Estimates, from a fitted model

For each compound: ML-estimated Debye temperature [K]; ML-estimated volume per atom [Å³]; ML-estimated shear modulus [GPa]; ML-estimated elastic modulus [GPa]
PrGdO: 247 22.2 37.1 90
MnCo2: 431 12.06 71 190
Hg2RbCs4ICl8: 103 36.5 4.89 13
orthorhombic FeMnGe2 (#62): 398 13.52 68 170
Pt3LaAs: 207 18.99 47.5 130
CsHSe: 128 29.9 6.6 17
Ti2Rb2Sb2O: 172 26.3 18.4 47
Co5Ti13O30: 588 11.38 70 200
B2CSi: 1081 9.36 160 380
SrAgSb2: 218 27.9 23.6 61
TaSeSi: 287 18.01 48.2 120
cubic Ir0.8835Rh0.0465Se2 (#205): 245 18.90 48.5 120
Ba0.08Sr0.92Ge3: 278 23.1 27.3 69
tetragonal Zr2Pt2Pr (#139): 191 21.6 31.0 90
Ba4RbB3O9: 259 16.23 20.3 53
cubic Cu4TlY (#216): 283 15.74 46.9 130